Estimated by a model fitted to DFT

orthorhombic K2SO4(100) deposited on cubic GaN(111)A was studied in surrogate r²SCAN+rVV10, where its W_sep equals 0.3 J/m².

Fm-3m ScSe(100) on I41md NbAs(001) was studied in surrogate r²SCAN+rVV10, where its W_sep equals 2.3 J/m².

Os(0001) on Si-ended Mo5Si3(110) (W5Si3 structure) was studied in surrogate r²SCAN+rVV10 (remark: this method has passed no lab check, and failed one on pairs that react), where its W_sep equals 4.5 J/m².

tetragonal Ni2B(110) deposited on tetragonal Ti5Te4(100) was studied in surrogate r²SCAN+rVV10, where its W_sep equals 1.6 J/m².

Within surrogate r²SCAN+rVV10, cubic ScNiSb(110) deposited on cubic TaRuSb(110) is found to have a W_sep of 3.8 J/m².

Within surrogate r²SCAN+rVV10, W(100) [Pm-3n] deposited on HfO2(001) [Pbca] (remark: this method failed a lab check: work of separation) is found to have a W_sep of 2.8 J/m².

hexagonal WN(10-10) deposited on monoclinic Sr2Ru3O10(10-1) was studied in surrogate r²SCAN+rVV10, where its W_sep equals 1.9 J/m².

Au(001) on CaO(001) (rock salt structure) was studied in surrogate r²SCAN+rVV10 (remark: this method failed a lab check: a work of adhesion's change between two substrates), where its W_sep equals 0.9 J/m².

Cmc21 Bi2SiO5(110) on R-3 CaSnO3(10-14) was studied in surrogate r²SCAN+rVV10, where its W_sep equals 1.1 J/m².

cubic NbO(100) deposited on cubic YPt2(100) was studied in surrogate r²SCAN+rVV10, where its W_sep equals 3.5 J/m².

Within surrogate r²SCAN+rVV10, rhombohedral GeTe(11-20) deposited on rhombohedral CdCN2(01-12) is found to have a W_sep of 0.5 J/m².

cubic Au(100) deposited on rhombohedral Ca2PI(0001) was studied in surrogate r²SCAN+rVV10 (remark: this method failed a lab check: work of separation), where its W_sep equals 0.4 J/m².